Surrogate-model predictions

Q: What does ML-DFT-HSE06 give for a carbon–germanium defect pair (C_i–Ge_C) in 4H-SiC (remark: shallow levels aren't counted)?
A: The charge-state transition level (−/2−) referenced to the VBM is 2.96 eV.

Q: What does estimated DFT-HSE06 give for a vacancy–silicon defect pair (V_Hf–Si_O) in monoclinic HfO2 (P21/c)?
A: The pair binding energy for Si_O•• + V_Hf′′′′ -> (Si_O-V_Hf)′′ (positive if bound) is 5.12 eV.

Q: What does ML-DFT-HSE06 give for an oxygen–gallium defect pair (O_i–Ga_N) in wurtzite AlN?
A: The pair binding energy for Ga_N′ + O_i× -> (Ga_N-O_i)′ (positive if bound) is 2.36 eV.